{"formula": "melt-quenched amorphous 88HfO2–9BaO–3ZrO2 (mol%)", "xc": "ML-r2SCAN meta-GGA", "remark": "a learned potential made the glass", "static k value": 18.2}